ML-r²SCAN predicts that triclinic Bi1 F1 O3 S1 (space group #2) has a hole effective mass m_p* of 2.51 m_0.
ML-r²SCAN+rVV10 with HSE06 band edges gives an Im3̄m Ir₃Ge₇ (110)/P2₁/c SrBiO₃ (101̄) stack (remark: this method failed a lab check) a Schottky barrier to the conduction band of 0.11 eV.